ML estimates for known or invented materials (not simulated directly):

1. LiTlF4 (11-20) surface in P63mc, #186, from the bulk band edges: ML-HSE06 ionization potential 10.8 eV
2. α-iodic acid (001) surface, from the bulk band edges: ML-HSE06 ionization potential 8.6 eV
3. SnNb(AsO4)3 in R3c, (11-20) surface, from the bulk band edges: ML-HSE06 ionization potential 11.1 eV
4. zinc acetylide (ZnC2) in P41212, #92, (101) facet, from the bulk band edges: ML-r2SCAN ionization potential 5.9 eV
5. palladium trichloride (PdCl3) in C2/c, #15, (001) facet, from the bulk band edges: ML-HSE06 ionization potential 7.7 eV
6. Sr7Zr(BO3)6 in R-3, (11-20) surface, from the bulk band edges: ML-r2SCAN ionization potential 4.3 eV
7. Rb5AgP2 (10-11) surface in P63/mmc, #194, from the bulk band edges: ML-r2SCAN+rVV10 ionization potential 1.8 eV
8. C17H14O2 (010) surface in Cc, #9, from the bulk band edges: ML-r2SCAN ionization potential 5.2 eV
9. Cs10Sn2Ge3F20 (110) surface in I4/mmm, #139, from the bulk band edges: ML-r2SCAN+rVV10 ionization potential 4.1 eV
10. SrZrGeO5 in C2/c, (100) surface, from the bulk band edges: ML-r2SCAN ionization potential 6.9 eV
11. KTlYInSe4 (110) surface in P2/m, #10, from the bulk band edges: ML-r2SCAN ionization potential 4.5 eV
12. InBO4·H2O (010) surface in P-1, #2, from the bulk band edges: ML-r2SCAN ionization potential 6.9 eV
13. gallium(III) selenide (Ga2Se3) in Pna21, #33, (001) facet, from the bulk band edges: ML-HSE06 ionization potential 6.2 eV
14. In3WN5 (100) surface in P-1, #2, from the bulk band edges: ML-HSE06 ionization potential 5.6 eV
15. zinc oxysulfate (Zn3O(SO4)2) in C2/c, #15, (110) facet, from the bulk band edges: ML-r2SCAN+rVV10 ionization potential 8.2 eV
16. Ba3MgSb2O9 (021) surface in C2/c, #15, from the bulk band edges: ML-r2SCAN+U ionization potential 5.1 eV